Output of a DFT surrogate for real and hypothetical materials (not first-principles results):

When D03 TaW<sub>3</sub> is calculated with ML-DFT (r2SCAN), the average linear thermal expansivity at room temperature is 4.6 10⁻⁶/K.
When Ba<sub>3</sub>SrCd<sub>2</sub>O<sub>6</sub> (P2<sub>1</sub>/m, #11) is calculated with ML-DFT (r2SCAN), the average linear thermal expansivity at room temperature is 12.5 10⁻⁶/K.
We ran ML-r2SCAN+rVV10, quasi-harmonic to first order on NbV<sub>2</sub>Ru (P4/mmm, #123) and found that its average linear CTE at room temperature (r2SCAN) is 6.1 10⁻⁶/K.
When Cu<sub>2</sub>SnS<sub>3</sub> (Imm2, #44) is calculated with ML-DFT (r2SCAN), the average linear thermal expansivity at room temperature is 11.1 10⁻⁶/K.